Estimates from a network trained on simulations.

* crystalline TaYN2 on amorphous ZrO2 with 2 O/nm² between them: ML-DFT (r2SCAN) (remark: a learned potential made the glass) unrelaxed work of adhesion 4.07 J m⁻²
* a-(Zr0.95Ge0.03Hf0.02)O2: ML-r²SCAN+rVV10 (remark: a learned potential made the glass) Young's modulus of elasticity 139 GPa